Estimates for ideal, clean interfaces

At the ML-predicted r2SCAN+rVV10 level, Pd₃Sn(111) [Pm3̄m] on top of TaIr₃(110) [Pm3̄m] shows a work of separation per unit area of 3.7 J m⁻².
At the ML-predicted r2SCAN+rVV10 level, I4/mmm Gd2BiO2(101) on Pnma YCuS2(001) (remark: this method failed a lab check: work of separation) shows a work of separation per unit area of 1.2 J m⁻².
According to ML-predicted r2SCAN+rVV10, Pt(110) [Fm3̄m] on top of NiS(022̄1) [R3m] has a work of separation per unit area of 2.7 J m⁻².
At the ML-predicted r2SCAN+rVV10 level, Ce(001) on B-ended MoB2(0001) (rhombohedral MoB2 structure) (remark: this method has passed no lab check, and failed one on pairs that react) shows an interface separation energy of 4.2 J m⁻².
According to ML-predicted r2SCAN+rVV10, I4/mmm Gd2BiO2(001) on P63/mmc Co(10-10) has a work of separation per unit area of 3 J m⁻².
At the ML-predicted r2SCAN+rVV10 level, K₂HgO₂(001) [I4/mmm] on top of GaN(101̄0) [P6₃mc] shows a work of separation per unit area of 0.4 J m⁻².
According to ML-predicted r2SCAN+rVV10, Zr₃AlN(010) [Cmcm] on top of LaPb₃(111) [Pm3̄m] has a work of separation per unit area of 2.5 J m⁻².
According to ML-predicted r2SCAN+rVV10, TmIn₃(110) [Pm3̄m] on top of Sc₅Si₃(101̄0) [P6₃/mcm] has a work of separation per unit area of 2.4 J m⁻².